Q: What does ML-r2SCAN shifted to the HSE06 gap give for SrY2Hf2S2O7 (P-1)?
A: The direct absorption onset at α = 1 μm⁻¹ is 3.74 eV.

Q: What does ML-r2SCAN shifted to the HSE06 gap give for LiCo3Ag2O6 (No. 62)?
A: The direct absorption onset at α = 1 μm⁻¹ is 3.22 eV.

Task: estimate the ML-r2SCAN+U shifted to the HSE06 gap result for Fr3IrF6 (No. 225).
Answer: direct absorption onset at α = 1 μm⁻¹ 6.58 eV

Q: What does ML-r2SCAN shifted to the HSE06 gap+SOC give for Bi10O12(WO4)3 (C2)?
A: The direct absorption onset at α = 1 μm⁻¹ is 3.79 eV.

Q: What does ML-r2SCAN shifted to the HSE06 gap give for Ba2ScMoO6 (No. 136)?
A: The direct absorption onset at α = 1 μm⁻¹ is 1.92 eV.

Q: What does ML-r2SCAN+U+rVV10 shifted to the HSE06 gap give for Na6V2I2Br7F2 (No. 2)?
A: The direct absorption onset at α = 1 μm⁻¹ is 1.63 eV.

Q: What does ML-r2SCAN+rVV10 shifted to the HSE06 gap give for TlAcS2 (R-3m)?
A: The direct absorption onset at α = 1 μm⁻¹ is 3.34 eV.

Q: What does ML-r2SCAN+rVV10 shifted to the HSE06 gap give for FrPbYCl6 (No. 163)?
A: The direct absorption onset at α = 1 μm⁻¹ is 5.63 eV.

Q: What does ML-r2SCAN shifted to the HSE06 gap give for Li6MgTe4 (Cmcm)?
A: The direct absorption onset at α = 1 μm⁻¹ is 3.58 eV.

Task: estimate the ML-r2SCAN+U shifted to the HSE06 gap result for ZnCrBO4 (No. 63).
Answer: direct absorption onset at α = 1 μm⁻¹ 4.78 eV

Task: estimate the ML-r2SCAN shifted to the HSE06 gap result for KRbAlBiO5 (No. 129).
Answer: direct absorption onset at α = 1 μm⁻¹ 2.97 eV

Q: What does ML-r2SCAN shifted to the HSE06 gap+SOC give for C8H8CaO8 (No. 82)?
A: The direct absorption onset at α = 1 μm⁻¹ is 4.93 eV.

Task: estimate the ML-r2SCAN+rVV10 shifted to the HSE06 gap result for K3Ce2YS6 (No. 12).
Answer: direct absorption onset at α = 1 μm⁻¹ 3.02 eV

Task: estimate the ML-r2SCAN+rVV10 shifted to the HSE06 gap result for CsLaMgS3 (Pna21).
Answer: direct absorption onset at α = 1 μm⁻¹ 3.92 eV

Task: estimate the ML-r2SCAN shifted to the HSE06 gap result for PdV3O9 (No. 20).
Answer: direct absorption onset at α = 1 μm⁻¹ 1.70 eV

Task: estimate the ML-r2SCAN shifted to the HSE06 gap result for BaSe(TeO4)2 (C2/m).
Answer: direct absorption onset at α = 1 μm⁻¹ 4.08 eV